Machine-learning estimates, not calculations

{"formula": "monoclinic HfO2", "case": "defect pair of Cd incorporated on the Hf sublattice and Si incorporated on the O sublattice (Cd_Hf–Si_O)", "xc": "surrogate HSE06", "pair binding energy (positive = bound) for Cd_Hf^{2-} + Si_O^{0} ⇌ (Cd_Hf–Si_O)^{2-} [eV]": 0.93}
{"formula": "4H-SiC", "sg": "P63mc", "case": "Ga on C's site next to Si on C's site", "xc": "estimated HSE06", "pair binding energy (positive = bound) for Ga_C^{1-} + Si_C^{0} ⇌ (Ga_C–Si_C)^{1-} [eV]": -0.15}
{"formula": "alpha-quartz SiO2", "sg": "No. 154", "case": "defect pair of a Cu interstitial and a N interstitial (Cu_i–N_i)", "xc": "ML-estimated HSE06", "pair binding energy (positive = bound) for Cu_i^{1+} + N_i^{1-} ⇌ (Cu_i–N_i)^{0} [eV]": 2.11}
{"formula": "wurtzite GaN", "sg": "P63mc", "case": "Zn on Ga's site next to interstitial Cu", "xc": "surrogate HSE06", "pair binding energy (positive = bound) for Fermi level in the middle of the gap [eV]": 0.93}